Surrogate-model predictions for real and hypothetical materials (not first-principles results)

According to ML-HSE06+SOC, the junction between Hg0.5625Cd0.4375S0.25Se0.75 and InAlAs (In content 37.5%), coherently strained to (001)-oriented Zn0.75Cd0.25Se (remark: this method failed a lab check) has a valence-band edge of Hg0.5625Cd0.4375S0.25Se0.75 above that of In0.375Al0.625As of -0.09 eV.
At the ML-HSE06+SOC level, the junction between InAlAs (In content 56.25%) and InGaAs (In content 81.25%), coherently strained to (001)-oriented AlP0.0625Sb0.9375 (remark: this method failed a lab check) shows a valence-band edge of In0.5625Al0.4375As above that of In0.8125Ga0.1875As of -0.15 eV.
At the ML-HSE06+SOC level, In0.375Al0.625As0.5625Sb0.4375/Zn0.75Mg0.25Se on GaAs(001) (remark: this method failed a lab check) shows a valence-band edge of In0.375Al0.625As0.5625Sb0.4375 above that of Zn0.75Mg0.25Se of 1.64 eV.
According to ML-HSE06+SOC, the junction between SiGe (Ge content 90.625%) and Si, coherently strained to (001)-oriented GaP (remark: this method failed a lab check) has a valence-band edge of Si0.09375Ge0.90625 above that of Si of 0.97 eV.
According to ML-HSE06+SOC, MgTe/Cd0.8125Mg0.1875Te on CdTe(110) (remark: this method failed a lab check) has a valence-band edge of MgTe above that of Cd0.8125Mg0.1875Te of -0.56 eV.
At the ML-HSE06+SOC level, the junction between AlGaSb (Al content 75%) and Hg0.5Cd0.5Se0.625Te0.375, coherently strained to (001)-oriented GaSb (remark: this method failed a lab check) shows a valence-band edge of Al0.75Ga0.25Sb above that of Hg0.5Cd0.5Se0.625Te0.375 of 0.36 eV.
At the ML-HSE06+SOC level, In0.5Al0.375Ga0.125As/Al0.5625Ga0.4375As0.625Sb0.375 on InP(001) (remark: this method failed a lab check) shows a valence-band edge of In0.5Al0.375Ga0.125As above that of Al0.5625Ga0.4375As0.625Sb0.375 of -0.31 eV.
According to ML-HSE06+SOC, InAs/In0.375Al0.625As0.4375Sb0.5625 on GaSb(001) (remark: this method failed a lab check) has a valence-band edge of InAs above that of In0.375Al0.625As0.4375Sb0.5625 of -0.14 eV.
According to ML-HSE06+SOC, the junction between InAs and InAlP (In content 68.75%), coherently strained to (001)-oriented InAs (remark: this method failed a lab check) has a valence-band edge of InAs above that of In0.6875Al0.3125P of 0.27 eV.
At the ML-HSE06+SOC level, the junction between Hg0.625Zn0.375S0.8125Te0.1875 and Ge, coherently strained to (001)-oriented Zn0.0625Cd0.9375S (remark: this method failed a lab check) shows a valence-band edge of Hg0.625Zn0.375S0.8125Te0.1875 above that of Ge of -1.00 eV.
According to ML-HSE06+SOC, GaAs0.125P0.625Sb0.25/AlAs on GaAs(110) (remark: this method failed a lab check) has a valence-band edge of GaAs0.125P0.625Sb0.25 above that of AlAs of 0.67 eV.
According to ML-HSE06+SOC, Hg0.4375Zn0.5625S/Si0.625Ge0.375 on Si(110) (remark: this method failed a lab check) has a valence-band edge of Hg0.4375Zn0.5625S above that of Si0.625Ge0.375 of -1.01 eV.
According to ML-HSE06+SOC, the junction between In0.375Ga0.625As0.875Sb0.125 and GaAsSb (Sb content 12.5%), coherently strained to (001)-oriented InP (remark: this method failed a lab check) has a valence-band edge of In0.375Ga0.625As0.875Sb0.125 above that of GaAs0.875Sb0.125 of -0.09 eV.
According to ML-HSE06+SOC, the junction between GaAs and Al0.125Ga0.875As0.1875Sb0.8125, coherently strained to (001)-oriented GaAs (remark: this method failed a lab check) has a valence-band edge of GaAs above that of Al0.125Ga0.875As0.1875Sb0.8125 of -0.93 eV.
At the ML-HSE06+SOC level, Hg0.5Cd0.5S0.625Se0.375/InP on GaAs(001) (remark: this method failed a lab check) shows a valence-band edge of Hg0.5Cd0.5S0.625Se0.375 above that of InP of -0.24 eV.
At the ML-HSE06+SOC level, the junction between GaAsSb (Sb content 50%) and GaAsSb (Sb content 31.25%), coherently strained to (001)-oriented Si (remark: this method failed a lab check) shows a valence-band edge of GaAs0.5Sb0.5 above that of GaAs0.6875Sb0.3125 of 0.17 eV.